Estimated by a model fitted to DFT

Within ML-estimated HSE06, Fe on Si's site next to Ge on Si's site in beta-Si3N4 in P63/m is found to have a binding energy (positive if they attract) (between neutral defects) of 0.04 eV. The (V_Zr–N_O) defect complex in monoclinic HfZrO4 in Pc, monoclinic (modeled as an ordered alloy) was studied in ML-predicted HSE06, where its binding energy (positive if they attract) (N_O(+3) + v_Zr(0) → N_O–v_Zr(+3)) equals 5.52 eV. The (P_Se–La_W) defect complex in 2H-WSe2 was studied in surrogate HSE06, where its binding energy (positive if they attract) (La_W(-2) + P_Se(-1) → La_W–P_Se(-3)) equals -0.85 eV. The (Zr_In–Na_In) defect complex in bixbyite In2O3 in Ia-3, cubic was studied in estimated HSE06, where its binding energy (positive if they attract) (Na_In(-2) + Zr_In(+1) → Na_In–Zr_In(-1)) equals 1.02 eV. Within ML-estimated HSE06, Ge on Al's site next to interstitial Li in wurtzite AlN in P63mc is found to have a binding energy (positive if they attract) (between neutral defects) of 2.49 eV. The (Ti_C–Ge_Si) defect complex in 3C-SiC in F-43m, cubic was studied in ML-estimated HSE06, where its binding energy (positive if they attract) (Ge_Si(0) + Ti_C(+2) → Ge_Si–Ti_C(+2)) equals 0.22 eV. The (Te_Ge–Bi_Ge) defect complex in Ge was studied in ML-estimated HSE06, where its binding energy (positive if they attract) (Bi_Ge(+1) + Te_Ge(+2) → Bi_Ge–Te_Ge(+3)) equals -0.69 eV. Within ML-estimated HSE06, O on Hf's site next to a vacancy of Hf in monoclinic HfO2 in P21/c is found to have a binding energy (positive if they attract) (O_Hf(0) + v_Hf(-4) → O_Hf–v_Hf(-4)) of 1.21 eV.